Surrogate-model predictions

Formula  Symmetry  System  Functional  Remark  Result
theta-Al2O3  -  C_Al-V_Al pair  ML-predicted HSE06  -  energy lowering upon pairing, C_Al(+1) + v_Al(-3) → C_Al–v_Al(-2) 2.32 eV
m-ZrO2  -  nearest-neighbor pair of interstitial O and substitutional Ca on the Zr sublattice  ML-estimated HSE06  -  binding energy (positive if they attract) (Ca_Zr(-2) + O_i(-2) → Ca_Zr–O_i(-4)) -0.32 eV
4H-SiC  P63mc  chlorine interstitial next to an extra, interstitial copper atom  ML-HSE06  shallow levels aren't counted  thermodynamic charge transition level (+2/0) from the valence band 1.86 eV
wurtzite GaN  -  Fe_Ga-K_Ga pair  ML-estimated HSE06  -  binding energy (Fermi level at the conduction band's bottom) -0.26 eV
h-BN  P63/mmc  nearest-neighbor pair of Zr substituting for B and a P_B substitution  surrogate HSE06  shallow levels aren't counted  charge transition level (+3/+2) below the conduction band minimum 3.89 eV
α-quartz SiO2  -  Ga at a site normally held by O adjacent to the Al-on-Si substitution  estimated HSE06  shallow levels aren't counted  +1/0 thermodynamic level below the CBM 4.62 eV
In0.5Ga0.5As, with In and Ga in alternate (001) planes (the real alloy is mostly random)  -  nearest-neighbor pair of zinc replacing a gallium atom and substitutional niobium on the indium sublattice  estimated HSE06  -  fixed-charge binding energy for Nb_In(0) + Zn_Ga(-1) → Nb_In–Zn_Ga(-1) 0.07 eV
monoclinic HfO2  P21/c  In_Hf substitution paired with a K atom at an interstitial site  ML-HSE06  -  binding energy (positive if they attract) (between neutral defects) 5.53 eV
Sc2O3  Ia-3  C migration by the vacancy mechanism, bixbyite, on O's site, paired with a vacancy of O, charge -2  estimated r2SCAN  -  activation energy for migration 2.96 eV
diamond cubic Si  -  interstitial Co next to interstitial O  ML-estimated HSE06  shallow levels aren't counted  +1/0 level relative to the VBM 1.11 eV
HfSiO4  I41/amd  nearest-neighbour pair of La on the Si sublattice and the C_Hf substitutional defect  ML-predicted HSE06  -  fixed-charge binding energy (q = +3) 1.85 eV
β-Ga2O3  -  Mn in place of one Ga atom paired with a F atom at an interstitial site  surrogate HSE06  shallow levels aren't counted  transition level above valence band (0/-1) 2.09 eV
zinc-blende InP  F-43m  interstitial oxygen beside a molybdenum atom occupying an indium site  ML-estimated HSE06  shallow levels aren't counted  charge transition level (+3/+2) below the conduction band minimum 1.17 eV
tetragonal SnO  -  La_Sn substitution beside a Ga_Sn substitution  ML-HSE06  shallow levels aren't counted  position of the 0/-2 level above the VBM 0.6 eV
β-Si3N4  -  nearest-neighbour pair of one S atom in place of a host N atom and Re substituting for Si  surrogate HSE06  -  charge-conserving binding energy for Re_Si(-1) + S_N(0) → Re_Si–S_N(-1) 2.05 eV
TaC  Fm-3m  substitutional Cr on the C sublattice diffusing with a C vacancy, rock-salt  surrogate r2SCAN  -  hopping barrier for long-range diffusion 4.07 eV